{"compound": "ordered AgIn0.5Ga0.5S2", "space_group": "I-4", "method": "ML-r2SCAN+rVV10", "distance to the next valence band [eV]": 0.18}
{"compound": "Sr3La2UAs6", "space_group": "C2/m", "method": "ML-r2SCAN+rVV10", "distance to the next valence band [eV]": 0.00}
{"compound": "CaK2Br4", "space_group": "I-42d", "method": "ML-r2SCAN+rVV10", "distance to the next valence band [eV]": 0.00}
{"compound": "KSi4O2Cl2", "space_group": "P2/c", "method": "ML-DFT (r2SCAN)", "distance to the next valence band [eV]": 0.14}
{"compound": "barium calcium mercury telluride BaCaHgTe3", "space_group": "Cmcm", "method": "ML-r2SCAN+rVV10", "distance to the next valence band [eV]": 0.01}
{"compound": "C11H15N5Se", "space_group": "P-1", "method": "ML-r2SCAN+rVV10", "distance to the next valence band [eV]": 0.03}
{"compound": "Te4H8N2OS", "space_group": "P21/c", "method": "ML-r2SCAN+rVV10", "distance to the next valence band [eV]": 0.00}
{"compound": "yttrium scandium oxide Y3ScO6", "space_group": "R-3", "method": "ML-DFT (r2SCAN)", "distance to the next valence band [eV]": 0.00}
{"compound": "Bi4NbO8I", "space_group": "Pbcn", "method": "ML-DFT (r2SCAN)", "distance to the next valence band [eV]": 0.00}
{"compound": "Ge17H15BrN2S3", "space_group": "P-1", "method": "ML-r2SCAN+rVV10", "distance to the next valence band [eV]": 0.04}
{"compound": "C5H4Br2Na3B3", "space_group": "P21/m", "method": "ML-r2SCAN+rVV10", "distance to the next valence band [eV]": 0.00}
{"compound": "AgCu3O2", "space_group": "R-3m", "method": "ML-DFT (r2SCAN)", "distance to the next valence band [eV]": 0.00}